Approximate values from a learned model for known or invented materials (not simulated directly)

ML-r2SCAN+rVV10 with HSE06 band edges run on ML SnS2 contacted by Mg(0001) (remark: this method failed a lab check) finished: electron injection barrier = 0.5 eV
ML-r2SCAN+rVV10 with HSE06 band edges run on monolayer BiOBr on Ti2CCl2 (remark: this method failed a lab check) finished: electron injection barrier = -0.1 eV
ML-r2SCAN+rVV10 with HSE06 band edges run on monolayer MoTe2 on AuIn2(111) (remark: this method failed a lab check) finished: electron injection barrier = 0.5 eV
ML-r2SCAN+rVV10 with HSE06 band edges run on ML WSSe (S side down) contacted by Ti2CCl2 (remark: this method failed a lab check) finished: electron injection barrier = 0.7 eV
ML-r2SCAN+rVV10 with HSE06 band edges run on ML ZrSe2 contacted by Sb(01-12) (remark: this method failed a lab check) finished: electron injection barrier = 0.2 eV
ML-r2SCAN+rVV10 with HSE06 band edges run on ML phosphorene contacted by NbC(100) (remark: this method failed a lab check) finished: electron injection barrier = 0.2 eV
ML-r2SCAN+rVV10 with HSE06 band edges run on monolayer PtSe2 on HfSiS (remark: this method failed a lab check) finished: electron injection barrier = 0.8 eV
ML-r2SCAN+rVV10 with HSE06 band edges run on ML PtSe2 contacted by Sb(01-12) (remark: this method failed a lab check) finished: electron injection barrier = 0.6 eV
ML-r2SCAN+rVV10 with HSE06 band edges run on ML MoSSe (S side down) contacted by Ti2CCl2 (remark: this method failed a lab check) finished: electron injection barrier = 0.4 eV
ML-r2SCAN+rVV10 with HSE06 band edges run on monolayer MoSi2N4 on Pb(100) (remark: this method failed a lab check) finished: electron injection barrier = 0.2 eV
ML-r2SCAN+rVV10 with HSE06 band edges run on ML WSi2N4 contacted by TiC(100) (remark: this method failed a lab check) finished: electron injection barrier = 1.4 eV
ML-r2SCAN+rVV10 with HSE06 band edges run on ML phosphorene contacted by Os(10-10) (remark: this method failed a lab check) finished: electron injection barrier = 0.6 eV